crystal, theory, remark, electron injection barrier [eV]
NdCd (110) (Pm-3m)/MgAl2O4 (111) (Fd-3m) interface, ML-r2SCAN+rVV10 with HSE06 band edges, this method failed a lab check; 4f levels left out, 2.02
P6/mmm YSi2(10-11) on P63/m Ca5P3O12F(11-20), ML-r2SCAN+rVV10 with HSE06 band edges, this method failed a lab check, 3.08